Rough figures, taken from calculations and perturbed at random.

Evaluating the valence band offset (Mo0.25W0.75Te2 relative to LaOCl) for a bilayer with LaOCl on top of Mo0.25W0.75Te2 (remark: this method failed a lab check: barrier for holes) with approximate r2SCAN+rVV10 with HSE06 band edges gives 3.3 eV.
This section concerns a bilayer with Mo0.5W0.5S2 on top of PtSeS (remark: this method failed a lab check: barrier for holes), whose valence band offset (PtSeS relative to Mo0.5W0.5S2) in approximate r2SCAN+rVV10 with HSE06 band edges is about -0.39 eV.
What does approximate r2SCAN+rVV10 with HSE06 band edges give for the valence band offset (antimonene relative to MoTe2) of a bilayer with MoTe2 on top of antimonene (remark: this method failed a lab check: barrier for holes)? about 0.18 eV.
Question: For a bilayer with CdCl2 on top of WSSe (remark: this method failed a lab check: barrier for holes), what is the valence band offset (WSSe relative to CdCl2) in approximate r2SCAN+rVV10 with HSE06 band edges? Answer: about 3.27 eV.
For the valence band offset (PdS2 relative to MoTeS) of a bilayer with MoTeS on top of PdS2 (remark: this method failed a lab check: barrier for holes), approximate r2SCAN+rVV10 with HSE06 band edges yields about -0.36 eV.
The valence band offset (InOBr relative to BiOCl) that approximate r2SCAN+rVV10 with HSE06 band edges assigns to a bilayer with BiOCl on top of InOBr (remark: this method failed a lab check: barrier for holes) is 0.3 eV.
The approximate r2SCAN+rVV10 with HSE06 band edges valence band offset (GeSe relative to GaS) for a bilayer with GaS on top of GeSe (remark: this method failed a lab check: barrier for holes) is about 0.8 eV.
The approximate r2SCAN+rVV10 with HSE06 band edges data give the valence band offset (BiI3 relative to BiTeBr) for BiTeBr on BiI3 (remark: this method failed a lab check: barrier for holes) as about -0.33 eV.
Turning to a bilayer with ZrSe2 on top of In2Se3-oct (remark: this method failed a lab check: barrier for holes), the approximate r2SCAN+rVV10 with HSE06 band edges valence band offset (In2Se3-oct relative to ZrSe2) amounts to about -0.63 eV.
[approximate r2SCAN+rVV10 with HSE06 band edges] The valence band offset (MgPSe3 relative to MoTe2) for MoTe2 on MgPSe3 (remark: this method failed a lab check: barrier for holes) is about -1.9 eV.
The short answer is that the approximate r2SCAN+rVV10 with HSE06 band edges valence band offset (PtSSe relative to Mo0.5W0.5Se2) for a bilayer with Mo0.5W0.5Se2 on top of PtSSe (remark: this method failed a lab check: barrier for holes) is 0.15 eV.
The approximate r2SCAN+rVV10 with HSE06 band edges result for the valence band offset (WSSe relative to Mo0.25W0.75Se2) of a bilayer with Mo0.25W0.75Se2 on top of WSSe (remark: this method failed a lab check: barrier for holes) is about 0.3 eV.
Property: valence band offset (WSeTe relative to MoTeS); system: a bilayer with MoTeS on top of WSeTe (remark: unreliable, as it has next to no gap; this method failed a lab check: barrier for holes); approximate r2SCAN+rVV10 with HSE06 band edges value: about 1.15 eV.
We report the approximate r2SCAN+rVV10 with HSE06 band edges valence band offset (ZrNCl relative to ZrNI) for ZrNI on ZrNCl (remark: this method failed a lab check: barrier for holes) as -1.9 eV.
